# Values estimated by a neural network for real and hypothetical materials (not simulated directly)

LaPuO5 [C2/c, #15]; ML-r²SCAN+U; hole mass 2.95 m_e
ReAl31Sb8As24 [Cmc21, #36]; ML-r²SCAN+rVV10; hole mass 1.38 m_e
C16H8Br2Bi6NiO4 [P-1, #2]; ML-r²SCAN+rVV10; hole mass 2.60 m_e
KHgP3O9 [P212121]; ML-r2SCAN; hole mass 8.7 m_e
Cu(InF4)F [P4/n, #85]; ML-r2SCAN; hole mass 10.1 m_e
AgNaAsO4 [I-4, #82]; ML-r2SCAN; hole mass 6.5 m_e
SrGdF5 [C2/c, #15]; ML-r2SCAN; hole mass 8.9 m_e
LuBO3 [P21/m]; ML-r2SCAN; hole mass 1.89 m_e
NaLiTlBr3 [P21/m]; ML-r²SCAN+rVV10; hole mass 2.21 m_e
SiBI7 [R3, #146]; ML-r2SCAN; hole mass 3.9 m_e
MgCdGeTe4 [I-4]; ML-r²SCAN+rVV10; hole mass 0.63 m_e
Zn4Mn3F12 [I41/amd, #141]; ML-r²SCAN+U; hole mass 10.6 m_e